Surrogate-model predictions for materials that may not exist.

At the ML-r2SCAN meta-GGA level, tetragonal MoMnGa$_6$ (space group No. 123) shows a plasma frequency of 2.64 eV. At the ML-r2SCAN meta-GGA level, orthorhombic Sc$_6$YPd$_5$ (space group No. 71) shows a plasma frequency of 4.03 eV.